Estimated by a model fitted to DFT

Crystal	Space group	Case	Functional	Remark	Result
tetragonal rutile tin(IV) oxide	-	N_i-Si_Sn complex	surrogate HSE06	shallow levels aren't counted	(2+/+) CTL above the VBM 1.5 eV
ZnTe (zinc telluride)	F-43m	Cu diffusing interstitially, zinc-blende, neutral charge state	ML-r2SCAN	-	migration barrier 0.3 eV